Estimates only: a machine-learned model predicted what each named method would give, and no value below is a calculation or measurement. Some random noise has been added.

For the relaxed separation work for Ir(111) deposited over oxygen at an areal density of 13.4 nm^-2 on RuO₂(101) (remark: not checked against measurements), the ML-estimated r2SCAN value is 0.5 J/m2.
Going by ML-estimated r2SCAN, the work of adhesion (energy per area to part the interface into relaxed surfaces, leaving the impurity where the energy is lower) for the Sn(100)/MoO₂(1̄01) interface after the addition of 7.4 atoms of carbon per square nanometre (remark: not checked against measurements) should be 0.2 J/m2.
Our ML-estimated HSE06 estimate of the binding energy (positive if they attract) (between neutral defects) for the Ta–H complex (Taᵢ–Hᵢ) in α-germanium is about 1.9 eV.
Using ML-estimated r2SCAN, we find that the relaxed work of separation for Ag(001) deposited over 2/3 ML of oxygen on W-terminated WC(0001) (remark: not checked against measurements) is about 0.52 J/m2.
The ML-estimated HSE06 value of the binding energy (positive if they attract) (between neutral defects) for Zn on Si's site next to interstitial Cl in diamond cubic Si (Fd-3m) is 1.4 eV.
System: K(110)/rock salt-structured TaN(110) with carbon at a dose of 9.8e14 cm^-2 between film and substrate (remark: this method has passed no lab check, and failed one on pairs that react); functional: ML-estimated r²SCAN+rVV10; work of separation: 2.03 J/m2.
